Sb(0001) on La2SiO5(100) (X1 oxyorthosilicate structure) by ML-r²SCAN+rVV10 with HSE06 band edges → Φ_Bn 3.65 eV
MgS0.5Se0.25Te0.25/AlAs0.0625Sb0.9375 on InP(110) by ML-HSE06 + spin-orbit coupling (remark: this method failed a lab check) → conduction band offset of AlAs0.0625Sb0.9375 with respect to MgS0.5Se0.25Te0.25 -0.05 eV
Zn5Se4S (I-4), (121) surface by ML-r²SCAN → surface energy 0.48 J m⁻²
monoclinic Ga2Te3 (C2/m) by ML-r²SCAN+rVV10 → effective mass (holes) 0.58 m_0
Fm-3m AgCl(100) on Fm-3m Cu(111), fit 4 by ML-r²SCAN+rVV10 (remark: this method failed a lab check) → interfacial work of separation 1.29 J m⁻²
AlAs0.8125P0.1875/Al0.8125Ga0.1875As0.75Sb0.25 interface on GaAs(110) by ML-HSE06 + spin-orbit coupling (remark: this method failed a lab check) → valence band offset of AlAs0.8125P0.1875 with respect to Al0.8125Ga0.1875As0.75Sb0.25 -0.70 eV
cubic Ca7ZnF16 (110) surface (Fm-3m) by ML-r²SCAN → surface energy 0.67 J m⁻²
In2TiSe5 (C2/m), at 300 K by ML-r²SCAN → lattice thermal conductivity κ_l in the absence of isotopic disorder 1.11 W/m-K
orthorhombic Ta3RuRh2 (001) surface (Imma) by ML-RPBE → RPBE adsorption energy of OH -1.28 eV
NdTe (100) [Fm-3m]/BaTe (100) [Fm-3m] interface by ML-r²SCAN+rVV10 (remark: this method failed a lab check) → interfacial work of separation 0.58 J m⁻²
Gd3In5O12 (Cm) by ML-r²SCAN+U → effective mass (holes) 5.4 m_0
monoclinic Ba3Al2Si2P6 (P21) by ML-r²SCAN+rVV10 → formation energy per atom -0.92 eV atom⁻¹
KNaIn2S4 (Pna21) by ML-r²SCAN → r2SCAN-BTE orientationally averaged lattice thermal conductivity at 300 K in the isotopically pure limit 0.63 W/m-K
ZrFePdSn (F-43m) by ML-HSE → estimated VBM–CBM gap 0.00 eV
orthorhombic K3TaTe2S2 (100) surface (Fmm2), from the bulk band edges by ML-r²SCAN → E_vac − E_VBM 4.65 eV
orthorhombic Mn2AlO5 (Cmc21) by ML-PBE0 → static dielectric constant ε_0 10.9